Approximate values: calculated results with some random noise added.

In the approximate DFT-r2SCAN description of the Ga–Al complex (Ga$_\text{Hf}$–Al$_\text{Zr}$) in ordered Hf$_{0.5}$Zr$_{0.5}$O$_{2}$ (Pc, ordered alloy) (remark: the host may rearrange around Al_Zr–Ga_Hf(0)), the E$_{bind}$ ((Al$_\text{Zr}$-Ga$_\text{Hf}$)[0] formed from Al$_\text{Zr}$[0] + Ga$_\text{Hf}$[0], positive = bound) is 0.92 eV.
With exchange and correlation described by approximate PBE0, the E$_{bind}$ ((C$_\text{O}$-Va$_\text{O}$)[4+] formed from C$_\text{O}$[2+] + Va$_\text{O}$[2+], positive = bound) for C on O's site next to a vacancy of O in alpha-quartz SiO2 (P3221) (remark: the host may rearrange around C_O–v_O(+4); C_O–v_O(+4) may not be converged) is about -1.99 eV.
System: migration of the Ta$_\text{Hf}$–Va$_\text{Hf}$ pair in polar orthorhombic hafnium oxide (q = -3); functional: approximate DFT-HSE06; ΔE$_{m}$ ([0 0 1] direction): about 2.9 eV.
If approximate r2SCAN+rVV10 with HSE06 band edges is used for I-42d AgInS2(101) on P63/m Si3N4(11-20), the resulting hole barrier from AgInS$_{2}$ into Si$_{3}$N$_{4}$ is 1.49 eV.
Approximate DFT-r2SCAN | Sn migration by the interstitial mechanism in ZnO (P63mc, wurtzite, charge +2) | upper-bound estimate of the three-dimensional migration energy barrier | about 1.5 eV
The entry for the Ga–Ca complex (Ga$_\text{Zr}$–Ca$_\text{Zr}$) in baddeleyite (zirconia) records the approximate DFT-r2SCAN E$_{bind}$ ((Ca$_\text{Zr}$-Ga$_\text{Zr}$)[3−] formed from Ca$_\text{Zr}$[2−] + Ga$_\text{Zr}$[−], positive = bound) as about 0.0 eV.
Property: (2−/3−) CTL above the VBM; system: the Hf–Hf complex (Hf$_\text{Si}$–Hf$_\text{Si}$) in beta-silicon nitride (remark: some electrons of Hf_Si–Hf_Si(-3) may be the host's own); approximate DFT-r2SCAN value: 4.8 eV.
In the approximate r2SCAN (VASP, relaxed) description of Ga for Si in plane 2 (site 1, with 3 Ge and 1 Si as neighbours) at a contact of amorphous Ti0.50(Si,Ge)0.50 on Si0.5Ge0.5, sample 4, the segregation energy E$_{seg}$ from the bulk is -0.5 eV.
The approximate DFT-r2SCAN number for the upper-bound estimate of the three-dimensional migration energy barrier of N$_\text{i}$ migration in bulk 2H-tungsten disulfide (q = -1) is about 3.6 eV.
Our approximate r2SCAN+rVV10 with HSE06 band edges estimate of the electron barrier from LaYO$_{3}$ into PbSe for Fm-3m PbSe(110) on Pnma LaYO3(001) is about -4.50 eV.
Modelling PtSeTe on ZrSSe (remark: unreliable, as it has next to no gap; this method failed a lab check: barrier for holes) with approximate r2SCAN+rVV10 with HSE06 band edges, one finds that the hole barrier from ZrSSe into PtSeTe is about -1.47 eV.
